Estimated by a model fitted to DFT

gold(111)/zirconium monotelluride (11-20) by ML-predicted r²SCAN+rVV10 => ideal work of separation 1.84 J m-2
iridium monosilicide (011)/cesium sulfide (100) by ML-predicted r²SCAN+rVV10 (remark: this method failed a lab check: work of separation) => ideal work of separation 0.89 J m-2
tungsten diboride (0001)/vanadium monoboride (010) by ML-predicted r²SCAN+rVV10 => ideal work of separation 6.58 J m-2
praseodymium hexaboride (111)/sodium arsenide (10-10) by ML-predicted r²SCAN+rVV10 (remark: this method failed a lab check: work of separation) => ideal work of separation 0.55 J m-2
PtSn(10-10)/strontium yttrium oxide (001) by ML-predicted r²SCAN+rVV10 (remark: this method failed a lab check: work of separation) => ideal work of separation 1 J m-2
Pnma PtGe(101) on P63/mmc Be(10-11) by ML-predicted r²SCAN+rVV10 => ideal work of separation 2.98 J m-2
LaMg(110)/rhodium monotelluride (10-10) by ML-predicted r²SCAN+rVV10 => ideal work of separation 2.48 J m-2
P4/nmm BiOI(001) on Fm-3m MgS(100) by ML-predicted r²SCAN+rVV10 => ideal work of separation 0.23 J m-2